Estimated by a model fitted to DFT

## Si, (Te_Si + O_Si) complex
ML-HSE06 results
binding energy (positive if they attract) (O_Si(0) + Te_Si(0) → O_Si–Te_Si(0)): 2.56 eV

## InGaZnO4 (P2/m), (Sn_Ga + Li_In) complex, ordered mixed crystal
surrogate HSE06 results
binding energy (positive if they attract) (Li_In(-2) + Sn_Ga(+1) → Li_In–Sn_Ga(-1)): 0.73 eV

## 4H-SiC (P63mc), Ru on C's site next to vanadium (V, which isn't a vacancy) on Si's site
ML-HSE06 results
binding energy (positive if they attract) (between neutral defects): 1.97 eV

## m-HfO2, (Se_O + Sc_Hf) complex
surrogate HSE06 results
binding energy (positive if they attract) (Sc_Hf(-1) + Se_O(+2) → Sc_Hf–Se_O(+1)): 1.01 eV